Rough figures, taken from calculations and perturbed at random.

Approximate HSE06 puts the migration barrier (along [0 0 1]) for Zr migration by the interstitial mechanism in Si2N2O (Cmc21, orthorhombic, charge +2, unpaired electrons: 2) at 1.13 eV.
In the case of V_Si-P_Si in hafnon (hafnium orthosilicate) (remark: P_Si–v_Si(-5) has rearranged away from the named sites; P_Si–v_Si(-5) may not be converged; P_Si–v_Si can rearrange into a lower defect), the metastable transition level above valence band (-4/-5) from approximate HSE06 is 5.77 eV.
For Si_C-O_C in 4H-silicon carbide (P6_3mc, No. 186), approximate HSE06 gives the binding energy (positive if they attract) (between neutral defects) as 1.37 eV.
The approximate r²SCAN+rVV10 with HSE06 band edges number for the valence offset (film less substrate) of R-3c LaAlO3(10-14) on R3c BiAlO3(11-20) is -0.10 eV.
